Estimates, from a fitted model

Columns: ML-estimated transverse sound velocity [km/s]; ML-estimated modulus of rigidity [gigapascals]; ML-estimated bulk modulus [gigapascals]
Al5Nd3O12, 4.3, 102, 180
Zr5Si4Ge, 3.9, 94, 140
Co3Pt4, 2.3, 90, 230
Ni2O2TiZn, 3.2, 66, 160
Ca0.6Sr0.4Co0.898Ni0.972As2, 2.5, 36.3, 64
AsGeO, 2.2, 20.7, 29
NbSe4Sn, 1.9, 22.0, 43
CsS3YZn, 2.2, 19.3, 31